* BaGa2Ti2O8 (P-3), (10-10) surface plane, from the bulk band edges: ML-HSE06 hybrid DFT ionisation energy 8.6 eV
* ScTa3O9 (P2_1/m), (100) surface plane, from the bulk band edges: ML-HSE06 hybrid DFT ionisation energy 8.7 eV
* Ca2FeGe2O7 (P-42_1m), (100) surface plane, from the bulk band edges: ML-HSE06 hybrid DFT ionisation energy 5.5 eV
* TlLuF6 (R-3), (0001) surface plane, from the bulk band edges: ML-HSE06 hybrid DFT ionisation energy 11.6 eV
* Ba2PbSe4 (Ama2), (110) surface, from the bulk band edges: ML-r²SCAN+rVV10 ionisation energy 6.0 eV
* LiTl2SbS4 (I-4), (100) surface plane, from the bulk band edges: ML-r²SCAN+rVV10 ionisation energy 6.1 eV
* HgTe2S2O13 (P4/nmm), (210) surface plane, from the bulk band edges: ML-r2SCAN meta-GGA ionisation energy 8.6 eV
* BeAl2Te4 (I-4), (110) surface plane, from the bulk band edges: ML-HSE06 hybrid DFT ionisation energy 6.2 eV
* Ho(ThO3)Cl (Pnma), (010) surface plane, from the bulk band edges: ML-HSE06 hybrid DFT (remark: 4f levels left out) ionisation energy 7.9 eV
* Rb3NaCe2S6 (C2/m), (013) surface plane, from the bulk band edges: ML-r²SCAN+rVV10 ionisation energy 4.9 eV
* Sr5CoO6 (C2/m), (131) surface, from the bulk band edges: ML-r²SCAN+U ionisation energy 3.7 eV
* RbCuThS3 (Cmcm), (111) surface, from the bulk band edges: ML-HSE06 hybrid DFT ionisation energy 5.4 eV
* SrMoO4 (I4_1/a), (101) surface plane, from the bulk band edges: ML-r2SCAN meta-GGA ionisation energy 6.2 eV
* Ag2Ti2TeO6 (C2/m), (001) surface, from the bulk band edges: ML-HSE06 hybrid DFT ionisation energy 4.5 eV
* Ca9La5Ga4P15 (C2/m), (131) surface, from the bulk band edges: ML-r²SCAN+rVV10 ionisation energy 3.9 eV
* C3H4N6O (P21/c), (110) surface, from the bulk band edges: ML-HSE06 hybrid DFT ionisation energy 7.3 eV
* GeSb4Se7 (P2_1/m), (101) surface plane, from the bulk band edges: ML-r²SCAN+rVV10 ionisation energy 5.2 eV
* BaCa5O6 (C2/m), (131) surface, from the bulk band edges: ML-HSE06 hybrid DFT ionisation energy 4.5 eV
* HgZn2SeS2 (Cmc21), (100) surface, from the bulk band edges: ML-r²SCAN+rVV10 ionisation energy 5.9 eV
* HgBr2 (Pnma), (101) surface plane, from the bulk band edges: ML-HSE06 hybrid DFT ionisation energy 7.6 eV
* Mg2V2O7 (P-1), (02-3) surface plane, from the bulk band edges: ML-r2SCAN meta-GGA ionisation energy 8.2 eV
* Ra2CaCoAg2Se3O6 (P-1), (01-1) surface, from the bulk band edges: ML-r2SCAN meta-GGA ionisation energy 4.4 eV
* Ba10(PO4)6S (P-3), (1-10) surface plane, from the bulk band edges: ML-r2SCAN meta-GGA ionisation energy 3.8 eV
* Mg2ZrO4 (C2/c), (100) surface plane, from the bulk band edges: ML-HSE06 hybrid DFT ionisation energy 7.0 eV
* Sr2Fe7O11 (C2/m), (001) surface, from the bulk band edges: ML-HSE06 hybrid DFT ionisation energy 4.5 eV
* HgCdS2 (R3m), (0001) surface plane, from the bulk band edges: ML-r2SCAN meta-GGA ionisation energy 5.8 eV
* Ag2Cu(SeO4)2·6H2O (P2_1/c), (110) surface plane, from the bulk band edges: ML-r2SCAN meta-GGA ionisation energy 6.1 eV
* In2S5 (Pa-3), (201) surface, from the bulk band edges: ML-HSE06 hybrid DFT ionisation energy 6.2 eV
* Na2SnO3 (C2/c), (111) surface plane, from the bulk band edges: ML-r2SCAN meta-GGA ionisation energy 5.4 eV
* Be7P3ON9 (Pmm2), (001) surface plane, from the bulk band edges: ML-r2SCAN meta-GGA ionisation energy 6.5 eV
* YTiN3 (Pnma), (001) surface plane, from the bulk band edges: ML-r²SCAN+U ionisation energy 4.4 eV
* LuScO3 (Pnma), (112) surface, from the bulk band edges: ML-HSE06 hybrid DFT ionisation energy 7.3 eV